Machine-learning estimates, not calculations

Compound & Functional & Remark & Work of separation [J m⁻²] \\
\hline
SnF₃ (110) with a Mo (110) overlayer & ML-r²SCAN+rVV10 & this method failed a lab check: work of separation & 1.6 \\
SnO (001) with a Ba₂ZrO₄ (001) overlayer & ML-r²SCAN+rVV10 & - & 0.3 \\